Estimated by a model fitted to DFT

Task: estimate the ML-predicted r²SCAN+rVV10 result for the W(110) (Im-3m)/Rb2O(110) (Fm-3m) interface (remark: this method failed a lab check: work of separation).
Answer: work of separation 1.25 J/m²

Q: What does ML-predicted r²SCAN+rVV10 give for the Pb(001)–Si-terminated FeSi-type CoSi(111) interface (remark: this method has passed no lab check, and failed one on pairs that react)?
A: The work of separation is 1.89 J/m².

Q: What does ML-predicted r²SCAN+rVV10 give for Fm-3m Ag(100) on Fm-3m Cu(100)?
A: The work of separation is 2.77 J/m².

Q: What does ML-predicted r²SCAN+rVV10 give for the Pd3S(001) (Cmcm)/CuAlS2(110) (I-42d) interface (remark: this method failed a lab check: work of separation)?
A: The work of separation is 1.29 J/m².